# Predictions of a model fitted to DFT for known or invented materials (not first-principles results)

We ran ML-hybrid DFT (HSE06) on the point defect Mn(Sn) in chalcopyrite-type zinc tin antimonide (remark: further charges may be stable) and found that its ε(0/-) − Ev is 0.04 eV.
We ran ML-r²SCAN with HSE06 band edges on the point defect V(Rh) in Mg2Sn2As3Rh (space group C2, #5) (remark: further charges may be stable) and found that its ε(0/-) − Ev is 0.56 eV.
We ran ML-hybrid DFT (HSE06) on C on O's site in Li3SbO4 (space group P2/c) (remark: further charges may be stable) and found that its ε(0/-) − Ev is 3.22 eV.
When the point defect Co(Au) in RbAuPaTe3 (space group Cmcm, #63) is calculated with ML-hybrid DFT (HSE06) (remark: further charges may be stable), the ε(0/-) − Ev is 1.31 eV.
When the point defect H(i) in CaTi2O5 (space group Pbam, #55) is calculated with ML-r²SCAN with HSE06 band edges (remark: further charges may be stable), the ε(0/-) − Ev is 4.04 eV.
When the point defect Cl(O) in Nb2WO5I6 (space group C2, #5) is calculated with ML-r²SCAN with HSE06 band edges (remark: further charges may be stable), the ε(0/-) − Ev is 1.30 eV.
We ran ML-hybrid DFT (HSE06) on the point defect Sr(As) in SrAsO3 (space group Cm, #8) (remark: further charges may be stable) and found that its ε(0/-) − Ev is 1.88 eV.
When the point defect Fe(Ga) in Ag2Ga2Te3Se (space group C2, #5) is calculated with ML-DD-RSH-CAM (remark: further charges may be stable), the ε(0/-) − Ev is 0.36 eV.
We ran ML-hybrid DFT (HSE06) on Au on As's site in Cu6Zn3As4S12 (space group R3) (remark: further charges may be stable) and found that its ε(0/-) − Ev is 0.23 eV.
We ran ML-DD-RSH-CAM on Li on Mg's site in Ca7MgMo8O32 (space group I-4) (remark: further charges may be stable) and found that its ε(0/-) − Ev is 2.05 eV.
We ran ML-DD-RSH-CAM on the point defect V(O) in diselenium pentoxide (space group P21, #4) (remark: further charges may be stable) and found that its ε(0/-) − Ev is 3.99 eV.
We ran ML-hybrid DFT (HSE06) on the point defect V(Ag) in AgAuSrS3 (space group P21/m, #11) (remark: further charges may be stable) and found that its ε(0/-) − Ev is 0.05 eV.
We ran ML-r²SCAN with HSE06 band edges on the point defect N(O) in BiGaTeO6 (space group P312, #149) (remark: further charges may be stable) and found that its ε(0/-) − Ev is 1.13 eV.
We ran ML-hybrid DFT (HSE06) on interstitial O in CaSiO3 (space group P-1) (remark: further charges may be stable) and found that its ε(0/-) − Ev is 2.93 eV.
When the point defect W(Sr) in Sr2InGaO5 (space group Ima2, #46) is calculated with ML-DD-RSH-CAM (remark: further charges may be stable), the ε(0/-) − Ev is 4.32 eV.
When C on N's site in Ge3WN6 (space group P21) is calculated with ML-r²SCAN with HSE06 band edges (remark: further charges may be stable), the ε(0/-) − Ev is 1.49 eV.
When the point defect V(Cu) in CuMgGaS3 (space group Cm, #8) is calculated with ML-DD-RSH-CAM (remark: further charges may be stable), the ε(0/-) − Ev is 0.58 eV.
When the point defect Mn(Al) in Al4SbAs3 (space group P-43m, #215) is calculated with ML-r²SCAN+rVV10 with HSE06 band edges (remark: further charges may be stable), the ε(0/-) − Ev is 0.67 eV.
We ran ML-r²SCAN with HSE06 band edges on O vacancy in YOF (space group R-3) (remark: further charges may be stable) and found that its ε(0/-) − Ev is 6.23 eV.
We ran ML-r²SCAN with HSE06 band edges on the point defect In(Be) in beryllium monosulfide (space group F-43m, #216) (remark: further charges may be stable) and found that its ε(0/-) − Ev is 3.68 eV.
We ran ML-r²SCAN+rVV10 with HSE06 band edges on the point defect Cd(Ag) in K2AgSb (space group Cmcm, #63) (remark: further charges may be stable) and found that its ε(0/-) − Ev is 1.44 eV.
We ran ML-r²SCAN with HSE06 band edges on P on Si's site in Ca3Al2Si3O12 (space group Ia-3d) (remark: further charges may be stable) and found that its ε(0/-) − Ev is 6.05 eV.
We ran ML-hybrid DFT (HSE06) on the point defect V(Zn) in Lu2Zn2O5 (space group C2/c, #15) (remark: further charges may be stable) and found that its ε(0/-) − Ev is 0.86 eV.
When the point defect V(O) in Zn3CuSi6O16 (space group R-3m, #166) is calculated with ML-DD-RSH-CAM (remark: further charges may be stable), the ε(0/-) − Ev is 6.31 eV.